{"formula": "Pm-3m Ni3Ge(111) on P-4m2 AlInP2(112) [zincblende (110)]", "xc": "ML-r²SCAN+rVV10", "remark": "this method failed a lab check", "work of separation [J/m²]": 2.20}
{"formula": "Pnma ThS2(001) on P-3m1 Ge2Sb2Te5(0001)", "xc": "ML-r²SCAN+rVV10", "remark": "this method failed a lab check", "work of separation [J/m²]": 0.43}
{"formula": "P213 RhSi(100) on C2/c Nb2O5(001)", "xc": "ML-r²SCAN+rVV10", "remark": "this method failed a lab check", "work of separation [J/m²]": 0.98}
{"formula": "P63/mmc Ti2GaC(0001) on P21/m MoTe2(001)", "xc": "ML-r²SCAN+rVV10", "remark": "this method failed a lab check", "work of separation [J/m²]": 2.29}
{"formula": "cubic TiC(100)/tetragonal Cr5B3(112) stack", "xc": "ML-r²SCAN+rVV10", "remark": "this method failed a lab check", "work of separation [J/m²]": 4.12}
{"formula": "hexagonal NbAu2(10-11)/tetragonal CuGaS2(110) stack", "xc": "ML-r²SCAN+rVV10", "remark": "this method failed a lab check", "work of separation [J/m²]": 1.55}
{"formula": "hexagonal MoS2(0001)/β-Ta2N(10-10) stack", "xc": "ML-r²SCAN+rVV10", "remark": "this method failed a lab check", "work of separation [J/m²]": 1.56}
{"formula": "P6/mmm AlB2(0001) on R-3c AlF3(0001)", "xc": "ML-r²SCAN+rVV10", "remark": "this method failed a lab check", "work of separation [J/m²]": 0.67}
{"formula": "orthorhombic LaGaO3(100)/cubic ScF3(110) stack", "xc": "ML-r²SCAN+rVV10", "remark": "this method failed a lab check", "work of separation [J/m²]": 2.05}
{"formula": "tetragonal BaSrTi2O6(110) [perovskite (100)]/hexagonal Ru(10-10) stack", "xc": "ML-r²SCAN+rVV10", "remark": "this method failed a lab check", "work of separation [J/m²]": 2.48}
{"formula": "tetragonal Sn(110)/hexagonal YCuO2(10-10) stack, fit 2", "xc": "ML-r²SCAN+rVV10", "remark": "this method failed a lab check", "work of separation [J/m²]": 0.64}
{"formula": "tetragonal Sr4As2O(001)/cubic BaZrO3(100) stack", "xc": "ML-r²SCAN+rVV10", "remark": "this method failed a lab check", "work of separation [J/m²]": 1.35}
{"formula": "Pmmn RuB2(110) on Pnma SrTa2O6(100)", "xc": "ML-r²SCAN+rVV10", "remark": "this method failed a lab check", "work of separation [J/m²]": 1.19}
{"formula": "cubic VH2(111)/orthorhombic Ba2PdF6(100) stack", "xc": "ML-r²SCAN+rVV10", "remark": "this method failed a lab check", "work of separation [J/m²]": 0.69}
{"formula": "hexagonal NbAu2(10-11)/cubic HoTl(111) stack", "xc": "ML-r²SCAN+rVV10", "remark": "this method failed a lab check", "work of separation [J/m²]": 2.76}
{"formula": "monoclinic Ga2S3(010)/orthorhombic Ba2PdF6(100) stack", "xc": "ML-r²SCAN+rVV10", "remark": "this method failed a lab check", "work of separation [J/m²]": 0.84}